F₆MnNb (space group P-1, triclinic)
functional: ML-DFT-HSE06
predicted E_gap: 2.3 eV

Ca₈Ge₁₁O₃₂Ti (space group C2/m, monoclinic)
functional: ML-DFT-HSE06
predicted E_gap: 4.8 eV

C₈H₁₂FN₃O₃S (space group P2₁, monoclinic)
functional: ML-DFT-HSE06
predicted E_gap: 4.7 eV

CrNO₅Ta₂ (space group Pc, monoclinic)
functional: ML-DFT-HSE06
predicted E_gap: 3.3 eV